{"formula": "orthorhombic ZnHf3N", "sg": "Cmcm, no. 63", "case": "(0 0 1) face", "xc": "ML-r2SCAN+rVV10", "E_surf [J/m2]": 2.41}